| Crystal | Functional | Remark | Mass density [g/cm3] |
|---|---|---|---|
| amorphous Si0.77La0.23O0.665N0.813 | ML-r2SCAN+rVV10 | a learned potential made the glass | 3.88 |
| amorphous (Ga2O3)0.72(Ta2O5)0.28 | ML-r2SCAN+rVV10 | a learned potential made the glass | 6.06 |
| amorphous La0.82Zr0.12Mg0.06O0.417N0.742 | ML-r2SCAN+rVV10 | a learned potential made the glass | 5.93 |
| amorphous (In2O3)0.323(ZnO)0.496(Ga2O3)0.18 | ML-r2SCAN+rVV10 | a learned potential made the glass | 6.14 |